Calculated results with some random noise added

We ran approximate DFT-HSE06 on the P_C-S_C associate in 4H-SiC and found that its (0/+) donor level above the valence band is 3.44 eV.
When the N_O-W_In associate in monoclinic ZnGaInO₄ (P2/m) (an ordered alloy) is calculated with approximate DFT-HSE06 (remark: N_O–W_In(+7) has rearranged away from the named sites; N_O–W_In(+7) may not be converged; N_O(+5) may not be converged; W_In(+3) may not be converged), the association energy (p-type limit, E_F = E_v, > 0 is attractive) is -2.85 eV.
When the Cl_O-Ge_Zr associate in monoclinic ZrO₂ is calculated with approximate DFT-HSE06, the association energy ((Cl_O-Ge_Zr)′ from Cl_O• + Ge_Zr′′, > 0 is attractive) is 0.8 eV.
We ran approximate DFT-HSE06 on Sn on Hf's site next to interstitial Cu in monoclinic HfO2 (P21/c) and found that its (2+/3+) triple donor level below the conduction band is 5.34 eV.
When Sc on Hf's site next to Ta on Hf's site in HfZrO4 (Pc) (an ordered alloy) is calculated with approximate DFT-HSE06 (remark: some electrons of Sc_Hf–Ta_Hf(-4) may be the host's own; some electrons of Sc_Hf–Ta_Hf(-5) may be the host's own), the (5-/4-) transition level above the valence band is 5.3 eV.
We ran approximate DFT-HSE06 on F on O's site next to a vacancy of O in theta-Al2O3 (C2/m) and found that its association energy (n-type limit, E_F = E_c, > 0 is attractive) is 0.91 eV.
When the C_O-Liᵢ associate in beta-Ga₂O₃ (C2/m) is calculated with approximate DFT-HSE06 (remark: the host may rearrange around C_O–Li_i(+4)), the association energy ((C_O-Liᵢ)•••• from C_O••• + Liᵢ•, > 0 is attractive) is -0.74 eV.
When Al migration by the interstitial mechanism in GaN (P63mc) (wurtzite, charge +1) is calculated with approximate DFT-r2SCAN, the migration energy barrier E_m parallel to the (0 0 1) plane is 1.44 eV.